Within ML-r²SCAN and HSE06, La4Ta2NbVO16 (C2/c, monoclinic) is found to have a static dielectric constant κ of 20.6.
Within ML-r²SCAN, Zr3SnO8 (P-43m, cubic) is found to have an ε∞ (r2SCAN) of 5.02.
Within ML-r²SCAN+U+rVV10, ZnTl2Br6Cl2 (C2/m, monoclinic) is found to have a hole eff. mass of 2.00 m_0.
Within ML-r²SCAN+U, RaCrPPdO6 (P1, triclinic) is found to have an effective mass of electrons of 6.7 m_0.
Within ML-r²SCAN, amorphous Hf75Ni25 oxide (remark: a learned potential made the glass) is found to have a static k value of 18.7.
non-crystalline Hf–As–Se (6 at.% Hf, 21 at.% As and 73 at.% Se) was studied in ML-r²SCAN+rVV10 (remark: a learned potential made the glass), where its formation energy relative to the pure elements equals -0.13 eV atom⁻¹.
The (121) face of Hf10Al3In3As2 (P2/m, monoclinic) was studied in ML-r²SCAN, where its work function equals 4.17 eV.
Within ML-r²SCAN, the (332) face of Mo2Sn (I4/m, tetragonal) is found to have a surface formation energy of 1.66 J m-2.
Within an ML model of the study of a defect (r²SCAN+rVV10, against HSE06's band edges, with one trapped carrier's self-interaction removed), arsenic at the selenium position in Rb5Er3Cd3HgSe11 (P-3m1, trigonal) (remark: further charges may be stable) is found to have a ΔHf of the defect at EF = E_VBM + Eg/2 in its most favorable growth limit of 1.68 eV.
Within ML-r²SCAN, non-crystalline Si-Ta-Al-O-N (cation ratio Si:Ta:Al = 53:41:6, N/(N+O) = 0.33) (remark: a learned potential made the glass) is found to have an energy of formation (E_form) of -2.21 eV atom⁻¹.
non-crystalline Ga–Ge–Si–As (42 at.% Ga, 32 at.% Ge, 19 at.% Si and 7 at.% As) was studied in an ML model of a learned potential, where its volumetric mass density equals 4.63 g/cc.
Within ML-r²SCAN+rVV10, YTlSn6Te3S5 (Pa-3) (temperature: 300) is found to have a mean κ_lat at 300 K with no phonon–isotope scattering (r2SCAN phonon BTE) of 0.40 W/m·K.